Machine-learning estimates, not calculations

We ran ML-HSE06 on the K-on-Al substitution immediately neighbouring Sc on the Al sublattice in corundum (Al2O3) and found that its binding energy of the pair in charge state +1 is 0.51 eV.